Estimated by a model fitted to DFT

| Compound | Symmetry | Case | Theory | Migration barrier [eV] |
|---|---|---|---|---|
| InP | - | N_i migration, -3 charge state | ML-estimated DFT (r2SCAN) | 1.61 |
| wurtzite BeO | P6_3mc | O-vacancy-assisted migration of O-site S, neutral | surrogate hybrid DFT (HSE06) | 5.24 |
| AlN | - | Pd_i migration, +1 charge state | ML-estimated DFT (r2SCAN) | 0.89 |
| corundum Al2O3 | R-3c | Al-vacancy-assisted migration of Al-site Ni, -4 charge state | ML-predicted DFT (r2SCAN) | 2.38 |
| ZnTe | - | Mo_i migration, neutral | ML-predicted DFT (r2SCAN) | 0.99 |
| Si | - | Fe_i migration, +3 charge state | ML-estimated DFT (r2SCAN) | 0.86 |
| CdTe | - | Cu_i migration, +2 charge state | ML-estimated DFT (r2SCAN) | 0.5 |
| Ge | - | Ta_i migration, +2 charge state | ML-estimated hybrid DFT (HSE06) | 1.73 |